Estimated by a model fitted to DFT

surrogate r2SCAN+rVV10 predicts that cubic LaMg<sub>2</sub> (100)/rhombohedral RbNdS<sub>2</sub> (10-14) (remark: this method failed a lab check: work of separation) has a work of interfacial separation of 0.88 J m-2.